Within ML-r²SCAN+rVV10, orthorhombic Rb2AlAs2 [Cmcm, #63] is found to have a static dielectric constant of 9.4.